Machine-learning estimates, not calculations

Crystal, Functional, Remark, Result
film of TmTl(110) on NdHg(100), ML-predicted r2SCAN+rVV10, -, interface separation energy 1.9 J/m^2
R-3m PdCoO2(0001) on R-3c InF3(10-14), ML-predicted r2SCAN+rVV10, this method failed a lab check: work of separation, interface separation energy 2 J/m^2
film of Re(10-10) on Ir₂P(100), ML-predicted r2SCAN+rVV10, -, interface separation energy 6.4 J/m^2
Pb(111) coating on Na₂O(110) (antifluorite structure), ML-predicted r2SCAN+rVV10, this method failed a lab check: a work of adhesion's change between two substrates, work of interfacial separation per unit area 0.8 J/m^2
Im-3m V(110) on F-43m NiMnSb(110), ML-predicted r2SCAN+rVV10, -, interface separation energy 4.1 J/m^2
Sr(111) coating on BN(0001) (layered boron nitride structure), ML-predicted r2SCAN+rVV10, this method failed its lab check, work of interfacial separation per unit area 0.3 J/m^2
Fm-3m Au(100) on Pm-3m TmAu(100), ML-predicted r2SCAN+rVV10, -, interface separation energy 3.4 J/m^2
film of Pt(100) on TiIr₃(111), ML-predicted r2SCAN+rVV10, -, interface separation energy 5 J/m^2
film of tetragonal HfO₂(001) on Ba₂MgWO₆(100), ML-predicted r2SCAN+rVV10, -, interface separation energy 1.3 J/m^2
film of SrMg(100) on BeO(10-10), ML-predicted r2SCAN+rVV10, this method failed a lab check: work of separation, interface separation energy 1 J/m^2
film of LaPb₃(100) on MnPt(110), ML-predicted r2SCAN+rVV10, -, interface separation energy 2.3 J/m^2
film of V₆Si₅(010) on SrO(100), ML-predicted r2SCAN+rVV10, this method failed a lab check: work of separation, interface separation energy 1.3 J/m^2